Learned estimates of DFT results (not calculations)

ML-r²SCAN predicts that YGaCuAgPbS5 (space group P2_1/m, monoclinic) has a m*_DOS,h of 1.84 m_0.

ML-r2SCAN+rVV10 predicts that Cs2Ba2La2Sb2S9 (space group I-4, tetragonal) has a m*_DOS,h of 4.5 m_0.

ML-r²SCAN predicts that Fr2NaYbF6 (space group Fm-3m, cubic) has a m*_DOS,h of 29.3 m_0.

ML-r2SCAN+rVV10 predicts that C4H12N2O8V2Zn2 (space group P-1) has a m*_DOS,h of 9.0 m_0.

ML-r2SCAN+rVV10 predicts that Ba5Bi2OS (space group P4/mmm) has a m*_DOS,h of 0.68 m_0.

ML-r²SCAN gives LiSc(HPO4)2 (space group Cc, monoclinic) a m*_DOS,h of 10.0 m_0.

ML-r²SCAN predicts that BaSr2MgGe2O8 (space group P-3m1, trigonal) has a m*_DOS,h of 7.6 m_0.

ML-r2SCAN+rVV10 predicts that RbTlZrS3 (space group P21/m) has a m*_DOS,h of 1.71 m_0.

ML-r2SCAN+rVV10 predicts that MgMnSe2 (space group P-4m2, tetragonal) has a m*_DOS,h of 4.5 m_0.

ML-r2SCAN+rVV10 predicts that CuH14C13N7 (space group Imm2, orthorhombic) has a m*_DOS,h of 9.8 m_0.

ML-r²SCAN predicts that Na2Al2Si3O10 (space group Fdd2) has a m*_DOS,h of 9.6 m_0.

ML-r2SCAN+U+rVV10 predicts that RbZn2In2Cl7 (space group C2/m, monoclinic) has a m*_DOS,h of 4.0 m_0.

ML-r²SCAN gives PdGeF6 (space group R-3) a m*_DOS,h of 23.7 m_0.

ML-r2SCAN+rVV10 predicts that C10H6N2O4Se2 (space group P21/c) has a m*_DOS,h of 5.1 m_0.

ML-r²SCAN gives Na3TcH8 (space group I-42m, tetragonal) a m*_DOS,h of 12.7 m_0.

ML-r2SCAN+U predicts that Na3Cr3PtO8 (space group R-3m, rhombohedral) has a m*_DOS,h of 8.7 m_0.

ML-r2SCAN+rVV10 gives C14H9O10S2Yb (space group P-1) a m*_DOS,h of 7.7 m_0.

ML-r²SCAN predicts that TbInO3 (terbium indate) (space group P6_3cm, hexagonal) has a m*_DOS,h of 8.2 m_0.

ML-r2SCAN+U predicts that Li6CrO5Cl (space group I-4m2) has a m*_DOS,h of 9.7 m_0.

ML-r²SCAN gives K14Ca2O9 (space group P-3) a m*_DOS,h of 18.3 m_0.

ML-r²SCAN gives Li3Y2AlSn3Se9 (space group Cmcm, orthorhombic) a m*_DOS,h of 0.65 m_0.

ML-r²SCAN predicts that BiMg2ScO6 (space group C2, monoclinic) has a m*_DOS,h of 8.5 m_0.

ML-r²SCAN predicts that Ba4AsS2Cl (space group I4/mmm, tetragonal) has a m*_DOS,h of 1.30 m_0.

ML-r2SCAN+rVV10 predicts that C8H12ClLiO10 (space group P-1) has a m*_DOS,h of 11.2 m_0.